Source of all values: a machine-learned model estimating the named method's output, not calculations or measurements. Some random noise has been added.

When silicon-site magnesium next to interstitial hafnium (Mg(Si)–Hfᵢ) in zinc-blende SiGe (F4̄3m, No. 216, ordered alloy phase) is treated with ML-HSE06, the complex binding energy for neutral defects (energy released on pairing) is about 2.0 eV.
Turning to a pair made of zinc-site scandium and zinc-site magnesium in zinc telluride (ZnTe), the ML-HSE06 E_b (neutral defects, > 0 is attractive) amounts to about 0.7 eV.
The ML-HSE06 value of the pairing energy (positive means attraction) for neutral defects for Ga on Ge's site next to interstitial Na in diamond-cubic Ge (Fd-3m) is about 1.0 eV.
The ML-HSE06 data give the association energy (positive means attraction) for neutral pair from neutral constituents for the Mo_Si–Mn_i center in diamond cubic silicon (Fd-3m, cubic) as about 2.0 eV.
